About these data: all values are estimated by a machine-learned model of the named method and are neither calculated nor measured. Some random noise has been added.

At the estimated HSE06 level, the neutral complex binding energy for SiGe containing Mg occupying one Si site and the Y_Si substitutional defect as nearest neighbours is about 0.2 eV.
Using estimated r2SCAN, we find that the segregation energy for the IrO2/Si(001) interface with an interstitial Nb atom (remark: an idealized interface) is -1.9 eV.
Going by estimated HSE06, the incremental binding energy (separate cluster and interstitial minus the combined complex, all neutral) for an extra N atom between lattice sites held at a single Ga3V defect in Ge (Fd-3m) should be about 4.67 eV.
The short answer is that the estimated r2SCAN segregation energy (best interface site versus semiconductor bulk, negative values favour pile-up) for Al at an interstitial site at the V3Ge (relaxed from COD 1538974)/Si(001) interface (remark: an idealized interface) is -1.3 eV.
Q: What is the estimated r2SCAN segregation energy per dopant atom for an interstitial Na atom at the Ge(001) face beneath a layer of amorphous Sc0.9Si0.1O1.55 (remark: an idealized interface; a learned potential made the glass)? A: -3.98 eV.
When ZnTiO3(0001) (ilmenite structure) covered first with 9.0 atoms of O per square nanometre and then with Cu(111) (remark: not checked against measurements) is treated with estimated r2SCAN, the separation energy per unit area (after relaxation, impurity kept on the side that minimizes the energy) is 0.8 J/m2.
The total binding energy (fully separated minus clustered, neutral charge states throughout) that estimated HSE06 assigns to the vacancy-dopant cluster Te2GaV in Ge is 5.1 eV.
Entry for Al3Sc(111)/C49-type TiSi2(111) with O impurities at 2.9e14 cm⁻² between film and substrate (remark: not checked against measurements): estimated r2SCAN work of separation (relaxed separated slabs minus the joined interface, per unit area, with the impurity on its preferred side) = 1.3 J/m².
Within the estimated HSE06 approximation, the neutral binding energy (referenced to the two isolated neutral defects, positive if pairing is favoured) for the Re-on-Si substitution and Hf at a site normally held by Si in adjacent positions in the Si (Fd-3m) lattice takes the value 1.7 eV.
